# Machine-learning estimates for real and hypothetical materials (not calculations)

With ML-r²SCAN with HSE06 band edges, we obtain for a Cl dopant on an O site in monoclinic InNbO<sub>4</sub> (defect formation energy minimized over growth conditions) (remark: further charges may be stable) a defect formation energy at mid-gap of 1.02 eV.

Calculations on Zr<sub>18</sub>Sc<sub>12</sub>Sn<sub>6</sub>Ge<sub>5</sub>Sb<sub>4</sub> (Cm, No. 8) with ML-r²SCAN yield a ħω_p of 1.91 eV.

Calculations on the junction between Ga<sub>0.8125</sub>In<sub>0.1875</sub>As and AlSb<sub>0.375</sub>As<sub>0.625</sub>, pseudomorphic on GaAs(001) with ML-HSE06 with spin–orbit coupling (remark: this method failed a lab check) yield an E<sub>v</sub>(first layer) - E<sub>v</sub>(second layer) of -0.06 eV.

With ML-r²SCAN+D4, we obtain for a neutral vacant As site in Al<sub>2</sub>PAs<sub>3</sub> (P-3m1, No. 164) (As-rich conditions) an E<sub>form</sub> of 1.76 eV.

With ML-r²SCAN+U+rVV10, we obtain for K<sub>3</sub>Zn<sub>3</sub>In<sub>2</sub>BBr<sub>12</sub> (P2<sub>1</sub>/m, No. 11) an average electron effective mass of 1.29 m0.

Calculations on a Nd-on-Cs antisite in CsNdS<sub>2</sub> (R-3m, No. 166) (defect formation energy minimized over growth conditions) with ML-r²SCAN with HSE06 band edges (remark: further charges may be stable) yield a defect formation energy at mid-gap of -0.36 eV.

With ML-r²SCAN, we obtain for Ti2Nb8S3Se13 (C2/m) a formation energy from the elements of -1.17 eV/atom.

With ML-HSE06, we obtain for La3 S7 Sb1 Sn1 (P3̄m1) an estimated band gap E<sub>g</sub> of 0.97 eV.